Rough figures, taken from calculations and perturbed at random

1. zinc-blende GaP, interstitial C in charge state +2: approximate r2SCAN migration energy (in all three dimensions) 1.21 eV